ML estimates for possibly hypothetical materials (not calculations):

ML-r2SCAN+rVV10 gives HgZnSe2 (P-4m2) a vibrational Helmholtz energy A_vib at 200 K of -15 meV/atom.

ML-r2SCAN+rVV10 predicts that AgCdAlSe3 (Cm, No. 8) has a vibrational Helmholtz energy A_vib at 200 K of -5 meV/atom.

ML-r2SCAN+rVV10 gives Li2CeCl6 (P-31m, No. 162) a vibrational Helmholtz energy A_vib at 200 K of 7 meV/atom.

ML-r2SCAN gives SnOF (Pbcn, No. 60) a vibrational Helmholtz energy A_vib at 200 K of 37 meV/atom.

ML-r2SCAN predicts that Sr2Ga4TeO9 (P4/mbm, No. 127) has a vibrational Helmholtz energy A_vib at 200 K of 47 meV/atom.

ML-r2SCAN+rVV10 predicts that ordered SrGaCuTe0.375Se2.625 (C2/m, No. 12) has a vibrational Helmholtz energy A_vib at 200 K of -7 meV/atom.

ML-r2SCAN predicts that La4Zr3O12 (P1) has a vibrational Helmholtz energy A_vib at 200 K of 43 meV/atom.

ML-r2SCAN predicts that Y2Cu6Zn (P-3m1, No. 164) has a vibrational Helmholtz energy A_vib at 200 K of -2 meV/atom.

ML-r2SCAN gives MnRh2O4 (Fd-3m, No. 227) a vibrational Helmholtz energy A_vib at 200 K of 62 meV/atom.

ML-r2SCAN gives Pd3Se (Cmcm, No. 63) a vibrational Helmholtz energy A_vib at 200 K of -6 meV/atom.

ML-r2SCAN+U+rVV10 predicts that W2OF8 (P1, No. 1) has a vibrational Helmholtz energy A_vib at 200 K of 41 meV/atom.

ML-r2SCAN+U predicts that ordered La2Zr0.875Ti0.125MnO6 (P-1, No. 2) has a vibrational Helmholtz energy A_vib at 200 K of 41 meV/atom.

ML-r2SCAN predicts that Ra2TiSnSi2O10 (P-1, No. 2) has a vibrational Helmholtz energy A_vib at 200 K of 62 meV/atom.

ML-r2SCAN gives Mg2ScCuAgPt4 (F-43m) a vibrational Helmholtz energy A_vib at 200 K of 0 meV/atom.

ML-r2SCAN+rVV10 predicts that CrCd2Cu2Si2AgTe8 (P2_1/c, No. 14) has a vibrational Helmholtz energy A_vib at 200 K of -10 meV/atom.

ML-r2SCAN+rVV10 gives AgInSe2 (P3m1) a vibrational Helmholtz energy A_vib at 200 K of -20 meV/atom.